Machine-learning estimates, not calculations

Interstitial N complexed with an Al-for-Hf substitution in baddeleyite-type hafnium oxide was studied in ML-predicted HSE, where its pair binding energy for Fermi level at the host's own trapped hole's level (energy released on pairing) equals 2.31 eV.